Surrogate-model predictions

ML-r²SCAN+rVV10 predicts that cubic LaSe(100) on TaN(10-10) [P-62m] has a work of interfacial separation of 2.3 J/m2.
ML-r²SCAN+rVV10 predicts that Al(001) bonded to O-terminated PdCoO2(0001) (delafossite type) (remark: this method has passed no lab check, and failed one on pairs that react) has a work of separation (WoS) of 4.39 J/m2.
ML-r²SCAN+rVV10 predicts that cubic Fe4N(100) on tetragonal CuInS2(110) (remark: this method failed a lab check: work of separation) has a work of interfacial separation of 2.37 J/m2.
ML-r²SCAN+rVV10 gives trigonal SnS2(0001) on TiO2(100) [P4_2/mnm] a work of interfacial separation of 0.18 J/m2.
ML-r²SCAN+rVV10 gives D0a TaNi3(100) on cubic Mg2Ge(111) (remark: this method failed a lab check: work of separation) a work of interfacial separation of 2.03 J/m2.
ML-r²SCAN+rVV10 predicts that Na(110) on Sr-ended SrMoO3(001) (cubic perovskite structure) (remark: this method has passed no lab check, and failed one on pairs that react) has a work of separation (WoS) of 0.55 J/m2.
ML-r²SCAN+rVV10 gives hcp Lu(0001) on 6H SiC(0001)A (remark: this method failed a lab check: work of separation) a work of interfacial separation of 4.71 J/m2.
ML-r²SCAN+rVV10 gives orthorhombic YGe3(010) on orthorhombic La2TiO5(100) (remark: this method failed a lab check: work of separation) a work of interfacial separation of 1.83 J/m2.
ML-r²SCAN+rVV10 predicts that tetragonal TaAs(103) on rhombohedral Ga2O3(01-12) (remark: this method failed a lab check: work of separation) has a work of interfacial separation of 1.02 J/m2.
ML-r²SCAN+rVV10 gives trigonal Ti3O(0001) on rhombohedral CdCl2(0001) (remark: this method failed a lab check: work of separation) a work of interfacial separation of 2.15 J/m2.
ML-r²SCAN+rVV10 predicts that cubic Nb3Ge(100) on rhombohedral Ba3Nb2O8(0001) (remark: this method failed a lab check: work of separation) has a work of interfacial separation of 1.14 J/m2.
ML-r²SCAN+rVV10 predicts that tetragonal TiSb2(112) on tetragonal W5Si3(101) has a work of interfacial separation of 2.54 J/m2.
ML-r²SCAN+rVV10 predicts that Pm-3m RuAl(100) on P-3m1 Ta2C(10-10) has a work of interfacial separation of 7.09 J/m2.
ML-r²SCAN+rVV10 gives hexagonal Tc(0001) on tetragonal Bi2O2Se(103) (remark: this method failed a lab check: work of separation) a work of interfacial separation of 2.18 J/m2.
ML-r²SCAN+rVV10 gives NiAs-type RhTe(10-11) on orthorhombic GeSe(100) (remark: this method failed a lab check: work of separation) a work of interfacial separation of 1.28 J/m2.
ML-r²SCAN+rVV10 predicts that Cr(110) on Al-ended Ta2AlC(0001) (211 MAX structure) (remark: this method has passed no lab check, and failed one on pairs that react) has a work of separation (WoS) of 3.74 J/m2.